1. CdSe (0001) with a Ba overlayer: ML-r2SCAN meta-GGA interfacial energy per unit area (γ_int) -4.1 J m⁻²